ML estimates for materials that may not exist (not calculations)

We ran ML-PBEsol on a La2Th3(0001) slab (R-3m, no. 166) and found that its surface energy γ is 0.87 J/m².
When the beryllium interstitial (Be_i) in Cu2ZnSnS4 (Pmn2_1, no. 31) (in the growth environment that most promotes this defect) is calculated with ML-r²SCAN with HSE06 band edges (remark: further charges may be stable), the defect formation energy E^f for a mid-gap Fermi level is 2.52 eV.
When potassium vacancy diffusion in K2AuB (Cmcm, no. 63) (ion charge: 1, path: the easiest) is calculated with ML-r²SCAN+rVV10 on a learned potential's paths, the migration barrier is 0.22 eV.
We ran ML-r2SCAN on a neutral indium vacancy (V_In) in YTm16In7Te8 (P-1, no. 2) (indium-rich environment) and found that its formation enthalpy is 2.28 eV.
When amorphous indium tin magnesium zinc oxide (Sn/(In+Sn+Mg+Zn) = 0.32, Mg/(In+Sn+Mg+Zn) = 0.21, Zn/(In+Sn+Mg+Zn) = 0.1) is calculated with ML-r²SCAN+rVV10 (remark: a learned potential made the glass), the formation energy per atom is -1.95 eV/atom.
When a Na3WO4Cl(103) slab (P4/nmm, no. 129) is calculated with ML-r²SCAN+rVV10, the VBM depth below vacuum is 6.11 eV.
When BaNiRhSb2 (I-4m2, no. 119) is calculated with ML-r2SCAN, the G is 22.3 GPa.
When Y3ZrNi (C2/m, no. 12) is calculated with ML-r2SCAN, the ħω_p is 1.95 eV.
We ran ML-r2SCAN on Ti2TaAl (Cmcm) and found that its ħω_p is 2.76 eV.
We ran ML-r²SCAN+rVV10 on cubic CoSi2 (111) on a cubic InAs (110) substrate (remark: this method failed a lab check) and found that its interface separation energy is 1.25 J/m².
When the InAs1−xSbx (x = 0.1875)/In0.0625Al0.9375As0.625Sb0.375 heterojunction (substrate: GaSb(001)) is calculated with ML-HSE06+SOC (remark: this method failed a lab check), the conduction band offset (second layer relative to the first layer) is 1.01 eV.
When the (001) surface of SrPdCuGe2 (I-4m2) is calculated with ML-r2SCAN, the work function is 2.01 eV.
When LuTi6FeO12 (C2/m, no. 12) is calculated with ML-HSE06, the predicted energy band gap is 1.20 eV.
When Cr on Mg's site in Li4Ba2MgSi2N6 (C2/m) is calculated with ML-r²SCAN with HSE06 band edges (remark: further charges may be stable), the (−/0) CTL above the VBM is 3.55 eV.
When the CaSnO3/KxNa1−xSbO3 (x = 0.5) heterojunction (substrate: Ba0.5Pb0.5Sn0.5Ti0.5O3(001)) is calculated with an ML model of a dielectric-dependent hybrid+SOC (remark: this method failed a lab check), the valence band offset (first layer relative to the second layer) is -0.27 eV.
When CsAuI2Cl (I4/mmm) is calculated with ML-r²SCAN+rVV10, the effective mass of a hole (m*_h) is 0.171 m_0.